# A fitted model's guesses for real and hypothetical materials (not calculations)

With ML-r²SCAN, we obtain for tetragonal Y3C2Au [P4/mmm] an interband imaginary permittivity ε″ at 3 eV of 8.3. Calculations on monoclinic Zn3Sn3Ir8Pt8 [C2/m] with ML-r²SCAN yield an interband imaginary permittivity ε″ at 3 eV of 15.5. Calculations on orthorhombic Mn4Co3Sb3W3 [Amm2] with ML-r²SCAN yield an interband imaginary permittivity ε″ at 3 eV of 17.9. Calculations on monoclinic Ba2Ca3Ga4TeAu8 [P2_1/m] with ML-r²SCAN yield an interband imaginary permittivity ε″ at 3 eV of 8.8. Calculations on tetragonal Y2Ru4Ge3P [P4mm] with ML-r²SCAN yield an interband imaginary permittivity ε″ at 3 eV of 10.8. With ML-r²SCAN, we obtain for orthorhombic Fe2CuMn [Pmmm] an interband imaginary permittivity ε″ at 3 eV of 13.6. With ML-r²SCAN, we obtain for YMo3B2 [P6/mmm] an interband imaginary permittivity ε″ at 3 eV of 16.6. Calculations on tetragonal SrCa2La4FeN9 [P4/mmm] with ML-r2SCAN+rVV10 yield an interband imaginary permittivity ε″ at 3 eV of 5.43. With ML-r²SCAN, we obtain for monoclinic Eu3Mg3RhAu2 [P2] an interband imaginary permittivity ε″ at 3 eV of 8.2. With ML-r²SCAN, we obtain for orthorhombic VPdIr2 [Ama2] an interband imaginary permittivity ε″ at 3 eV of 28.5. Calculations on monoclinic LaAu6Al [C2/m] with ML-r²SCAN yield an interband imaginary permittivity ε″ at 3 eV of 9.1. Calculations on orthorhombic ScMn4AlSi4N2 [Pmma] with ML-r²SCAN yield an interband imaginary permittivity ε″ at 3 eV of 14.9. Calculations on LaRh2Si2 [P4/nmm] with ML-r²SCAN yield an interband imaginary permittivity ε″ at 3 eV of 11.2. Calculations on orthorhombic CaAg3Ga2 [Cmcm] with ML-r²SCAN yield an interband imaginary permittivity ε″ at 3 eV of 8.8. Calculations on La2Au3InGa4 [P-4m2] with ML-r²SCAN yield an interband imaginary permittivity ε″ at 3 eV of 13.3. With ML-r²SCAN, we obtain for tetragonal Ca2I4AlGe3 [I4mm] an interband imaginary permittivity ε″ at 3 eV of 6.87.